{"compound": "PdTbSb", "space_group": "Pnma, No. 62", "system": "(021) face", "method": "ML-RPBE", "*OH adsorption energy ΔE from RPBE [eV]": -1.5}
{"compound": "amorphous germanium-silicon-antimony-tellurium-sulfur (24 at.% Ge, 16 at.% Si, 15 at.% Sb, 10 at.% Te and 35 at.% S)", "method": "an ML model of a learned potential", "specific mass [g cm⁻³]": 3.6}
{"compound": "BiLaS3", "space_group": "R3c", "method": "ML-r²SCAN+U", "conduction-band effective mass [m_e]": 1.3}
{"compound": "MgSeO3·3H2O", "space_group": "P2_13, No. 198", "system": "at 300 K", "method": "ML-r2SCAN", "κL (isotopically pure) [W m-1 K-1]": 1.8}